Formula	Symmetry	System	Method	Remark	Result
orthorhombic Cd4Sn2Sr	Cmmm	-	ML-DFT (r2SCAN)	-	formation energy -0.24 eV per atom
monoclinic Al21Pt7RuTa11	C2/m	-	ML-r2SCAN+rVV10	-	formation energy -0.65 eV per atom
IrSn2 on a BP (001) substrate	-	-	ML-DFT (r2SCAN)	-	interfacial energy 1.16 J/m2
tetragonal Ba4O5Sn	I4	barium vacancy diffusion, ion charge: 2, path: the easiest	ML-r2SCAN+rVV10 on a learned potential's paths	-	migration barrier 1.01 eV
triclinic C9H7CrNO3	P-1	-	ML-DFT (r2SCAN)	-	ε∞ (r2SCAN) 3.22
triclinic C12H18Dy2Br2NiO20	P-1	-	ML-r2SCAN+U+rVV10	-	mh* 9.9 m_0
amorphous Sc57W43 oxide	-	-	ML-r2SCAN+rVV10	a learned potential made the glass	formation energy per atom -2.99 eV per atom
rhombohedral Bi2CaO6Ti	R3	point defect Mg_Ca	ML-hybrid DFT (HSE06)	further charges may be stable	transition level ε(+/0) measured from the VBM 0.65 eV